Crystal  Symmetry  System  Theory  Remark  Result
Sc<sub>2</sub>InAl<sub>5</sub>  #123  (112) facet  ML-r²SCAN  -  work function Φ 4.13 eV
Mo(110) on TiSi(001) (FeB structure)  -  -  ML-r2SCAN+rVV10  this method failed a lab check  ideal work of separation 4.13 J/m^2
a-Zr<sub>0.6</sub>Sc<sub>0.4</sub>O<sub>1.8</sub>/4H-SiC gate stack  -  -  ML-r2SCAN with hybrid band edges  a learned potential made the glass; this method failed a lab check  conduction band discontinuity (insulator relative to the semiconductor) 0.40 eV
amorphous Al60Ni33La7 oxide  -  -  ML-r2SCAN with HSE06's shift  a learned potential made the glass; this method failed a lab check  estimated Tauc-plot optical bandgap 4.84 eV
BaAg<sub>2</sub>GaS<sub>4</sub>  #47  -  ML-HSE06  -  estimated electronic band gap 0.00 eV
Al<sub>0.6875</sub>Ga<sub>0.3125</sub>Sb–Cd<sub>0.6875</sub>Mg<sub>0.3125</sub>S<sub>0.75</sub>Te<sub>0.25</sub> heterointerface, strained to InAs (110)  -  -  ML-HSE06 + spin-orbit coupling  this method failed a lab check  conduction band offset ΔE<sub>c</sub> (positive if lower in the first layer) -0.92 eV
amorphous 81HfO<sub>2</sub>–16.7Al<sub>2</sub>O<sub>3</sub>–2.4La<sub>2</sub>O<sub>3</sub> (mol%)  -  -  ML-r2SCAN+rVV10  a learned potential made the glass  Young's modulus of elasticity 148 GPa
DyKTe2  R-3m  -  ML-r²SCAN  -  optical dielectric constant 5.93
SeNi<sub>18</sub>S<sub>35</sub>  #156  -  ML-vdW-DF3-opt2  -  estimated electronic band gap 0.00 eV
rhombohedral InF<sub>3</sub>(10-14) with an antifluorite K<sub>2</sub>Te(111) overlayer  -  -  ML-r2SCAN+rVV10  this method failed a lab check  ideal work of separation 0.85 J/m^2
amorphous 87MgO–13TiO<sub>2</sub> (mol%)  -  -  ML-r2SCAN with HSE06's shift  a learned potential made the glass; this method failed a lab check  estimated Tauc-plot optical bandgap 4.41 eV
Mg<sub>2</sub>IrCu<sub>3</sub>  #166  -  ML-r²SCAN  -  electrical resistivity at 300 K 12.7 micro-ohm cm
La5Ge2C2  Pbam  -  ML-r²SCAN  without LO-TO splitting  maximum zone-center phonon frequency (no LO-TO splitting) 1032 cm-1
potassium metatitanate  #9  at a temperature of 300 K  ML-r²SCAN  -  isotopically pure κ<sub>ph</sub> 1.50 W/(m K)
tribarium tungstate  #148  -  ML-r²SCAN  -  r2SCAN electronic dielectric constant 3.90
amorphous Fe70Lu30 oxynitride with 50% N  -  -  ML-r2SCAN+rVV10  a learned potential made the glass  formation energy relative to the pure elements -1.55 eV atom⁻¹
HfTaAl3C3  Pmm2  -  ML-r²SCAN  -  estimated electronic band gap 0.00 eV
Rh(001) in contact with Pt<sub>2</sub>Si(112)  -  -  ML-r2SCAN+rVV10  this method failed a lab check  ideal work of separation 4.08 J/m^2
Rb<sub>2</sub>KGaAs<sub>2</sub>  #72  (211) facet, from the bulk band edges  ML-r2SCAN+rVV10  -  ionization energy 2.71 eV
AlFe<sub>4</sub>Ni<sub>3</sub>Rh<sub>4</sub>  #44  -  ML-r²SCAN  -  plasma frequency ω<sub>p</sub> 4.14 eV
AuIn<sub>2</sub> contact on ZnO(000-1)  -  -  ML-r²SCAN  -  interfacial energy per unit area (γ<sub>int</sub>) 0.97 J/m^2
ZrMnZn6  P4/mmm  (112) surface  an ML model of the study of adsorption in HSE06 (starting from r2SCAN's structures)  -  HSE06 adsorption energy of OH -1.19 eV
Sr<sub>3</sub>Pt<sub>2</sub>  #148  (01-12) facet  ML-RPBE  -  H adsorption energy (RPBE) -0.44 eV
MnGe<sub>2</sub>I<sub>6</sub>  #162  -  ML-r2SCAN+rVV10  -  incompressibility 18.5 GPa